Rb2Se in Pnma was studied in ML-r²SCAN and r²SCAN+rVV10, where its electronic part of the relative permittivity (ε_el) equals 3.49. Within ML-r²SCAN with HSE06 band edges, N replacing O in monoclinic TaRbO3 in C2/m (remark: further charges may be stable) is found to have an ε(0/-) − E_v of 1.97 eV. a hexagonal GaSrO(10-12) slab in P6_3/mmc was studied in ML-r²SCAN, where its E_vac − E_F equals 2.81 eV. Within ML-r²SCAN+rVV10 with HSE06 band edges, the Pb(111)/YInO3(11-20) interface (remark: this method failed a lab check) is found to have a Φ_Bn of 0.26 eV.